Predictions of a model fitted to DFT for known or invented materials (not first-principles results).

[ML-DFT (r2SCAN)] Sc4InTeSe2 (P2/m): total DOS at the Fermi energy calculated with SOC = 0.485 per eV per atom